orthorhombic InGaN2(010) [wurtzite (10-10)] covered by monoclinic Co2Al9(001)
functional: ML-r²SCAN+rVV10
remark: this method failed a lab check
work of separation: 2.86 J/m²

tetragonal CdZnTe2(112) [zincblende (110)] covered by rhombohedral NaHoS2(10-14)
functional: ML-r²SCAN+rVV10
remark: this method failed a lab check
work of separation: 0.38 J/m²

P63/mmc Li3P(0001) on P63/mmc NbSb2(0001)
functional: ML-r²SCAN+rVV10
remark: this method failed a lab check
work of separation: 0.97 J/m²

tetragonal SnF4(001) covered by cubic KMgF3(100)
functional: ML-r²SCAN+rVV10
remark: this method failed a lab check
work of separation: 0.22 J/m²

monoclinic SrAl4O7(100) covered by cubic GaAs(110)
functional: ML-r²SCAN+rVV10
remark: this method failed a lab check
work of separation: 0.58 J/m²

orthorhombic Al2TiO5(010) covered by NaCl-type ThP(100)
functional: ML-r²SCAN+rVV10
remark: this method failed a lab check
work of separation: 1.18 J/m²

tetragonal Ba3In2O6(001) covered by monoclinic La2Si2O7(001), coincidence cell 2
functional: ML-r²SCAN+rVV10
remark: this method failed a lab check
work of separation: 1.02 J/m²

F-43m AlAs(100) on Pnma TiSi(001)
functional: ML-r²SCAN+rVV10
remark: this method failed a lab check
work of separation: 1.92 J/m²

cubic TiN(100) covered by orthorhombic Ni2Si(001)
functional: ML-r²SCAN+rVV10
remark: this method failed a lab check
work of separation: 2.27 J/m²

rutile-type RuO2(110) covered by cubic GaAs(110)
functional: ML-r²SCAN+rVV10
remark: this method failed a lab check
work of separation: 1.44 J/m²

tetragonal K2PdCl4(001) covered by orthorhombic AuSn4(001)
functional: ML-r²SCAN+rVV10
remark: this method failed a lab check
work of separation: 0.21 J/m²

cubic CsPbCl3(110) covered by monoclinic ZrSe3(001)
functional: ML-r²SCAN+rVV10
remark: this method failed a lab check
work of separation: 0.22 J/m²